{"compound": "glassy B₀.₇₂Sr₀.₁₃Al₀.₁₂Sc₀.₀₃O₁.₄₃₅", "method": "ML-r2SCAN with HSE06's shift", "remark": "a learned potential made the glass; this method failed a lab check", "estimated E_g (Tauc) [eV]": 6.94}